Predictions of a model fitted to DFT for known or invented materials (not calculations).

LaHg4Ru6 (space group P-6m2) by ML-r2SCAN => minimum unscreened plasma energy over polarizations 2.29 eV
Na14Mn2O9 (space group P-3, no. 147) by ML-r2SCAN+U => asymptotic Curie temperature -2 K
GaSCl (space group Pmn2_1, no. 31) by ML-r2SCAN+rVV10 shifted to the HSE06 gap => n at 589 nm 2.09
LiPtGeSi4As2 (space group R3m, no. 160) by ML-r2SCAN+rVV10 => crystal density 5.12 g/cc
Mg5Au4In4 (space group I4/m, no. 87) by ML-r2SCAN => free-carrier plasma energy without interband screening 6.05 eV
BAs(110) (F-43m) deposited on ThOS(001) (P4/nmm) by ML-r2SCAN+rVV10 => interface dipole (ID) 0.20 eV
Ba4Ca8As9Au3 (space group Pmm2) by ML-r2SCAN => crystal density 5.29 g/cc
CdPb2O5 (space group P-6m2, no. 187) by ML-r2SCAN => crystal density 8.57 g/cc
Hf4ZnN2 (space group Cmcm, no. 63) by ML-r2SCAN => DOS at the Fermi level 0.308 per eV per atom
K2Cu5Si4O14 (space group P-1, no. 2) by ML-r2SCAN => VB1–VB2 splitting in the spin channel of the VBM 0.011 eV
zinc(II) selenide (ZnSe) (space group P6_3mc, no. 186), V_Zn, under the most favorable growth conditions for the defect by ML-r2SCAN+rVV10 with HSE06 band edges (remark: further charges may be stable) => charge-state +2 formation energy (E_F at the VB maximum) 1.82 eV
Mg3MnNi8 (space group R3m, no. 160) by ML-r2SCAN (remark: probably metallic, and in good metals electrons carry most of the heat) => minimum lattice thermal conductivity 1.29 W/mK
Mn2CrInPF13 (space group P-1) by ML-r2SCAN+U => ZPE 59.1 meV atom⁻¹
Mn2Co5Ga3 (space group R-3m, no. 166) by ML-r2SCAN => ε_2 at 5 eV excluding the intraband (Drude) term 8.05
ordered Sr0.95Ca0.05 (space group P4/mmm, no. 123), (100) surface plane by ML-r2SCAN => half the trace of the surface stress tensor (tensile positive) 0.16 N/m
RbBaCrS4 (space group P2_1/m, no. 11) by ML-r2SCAN => cell volume per atom 28.3 Å^3/atom
Sr12Hf2ZrAs12 (space group Pm) by ML-r2SCAN+rVV10 => crystal density 4.91 g/cc
Na2MnF5 (space group C2/c, no. 15) by ML-r2SCAN+U => maximum phonon gap 40 cm-1
Ga7Co6Ni2Ge2 (space group C2/m) by ML-r2SCAN => cell volume per atom 12.8 Å^3/atom
La3BiO3 (space group C2/m, no. 12) by ML-r2SCAN => average phonon frequency 196 cm-1
Mg4InPSe4 (space group I4/mmm, no. 139) by ML-r2SCAN+rVV10 => absorptive part ε_2 of the interband dielectric function averaged from 800 to 2500 nm 1.2
Mn3PtF12 (space group P-1, no. 2), at a temperature of 300 K by ML-r2SCAN+U+rVV10 => phonon frequency below which 90% of the heat is carried 189 cm-1
Ba2CaAl2N4 (space group C2/m), at 300 K by ML-r2SCAN+rVV10 => constant-volume heat capacity 2.01 MJ/(m³ K)
a-Si0.06Se0.49S0.45 by ML-r2SCAN+rVV10 (remark: a learned potential made the glass) => mean coordination number 2.1
BaLaAlS4 (space group P21/m) by ML-r2SCAN+rVV10 => crystal density 4.07 g/cc
C11H11F3O4 (space group C2) by ML-r2SCAN+rVV10 => net magnetization 0.000 μ_B/atom
ordered Cs2Na0.5K0.5As (space group P-6m2, no. 187) by ML-r2SCAN+rVV10 => energy separation between the two highest valence bands 0.009 eV
YMn6Sn6 (space group P6/mmm) by ML-r2SCAN => θ_D 313 K
C13H22O (space group P21) by ML-r2SCAN+rVV10 => Debye temp. (from avg. phonon frequency) 2153 K
Pm-3m TiRu(110) on P4/nmm CuMnAs(001) by ML-r2SCAN+rVV10 => CPD -0.10 eV
ZnLuON (space group Pmc2_1, no. 26) by ML-r2SCAN => maximum thin-film energy harvesting figure of merit 12.48 GPa
Hf2Ir (space group P4/mmm, no. 123) by ML-r2SCAN => maximum local magnetic moment 0.200 Bohr magnetons